Output of a DFT surrogate for possibly hypothetical materials (not simulated directly).

Within ML-r²SCAN + spin-orbit coupling, monoclinic BaCaSbPS2 [Cc] is found to have a hole-band spin splitting of 2.62 meV.

monoclinic SrPd(SO4)2 [C2/m] was studied in ML-DFT (r2SCAN), where its max. polar LO freq. equals 1276 cm^-1.